Estimated by a model fitted to DFT

Crystal; Method; Remark; Interfacial work of separation [J/m²]
rhombohedral arsenic(0001)/B1 potassium iodide (110) interface; ML-estimated r2SCAN+rVV10; this method failed a lab check: work of separation; 0.22
C49 zirconium disilicide (021)/trigonal silver subfluoride (10-10) interface; ML-estimated r2SCAN+rVV10; -; 2.07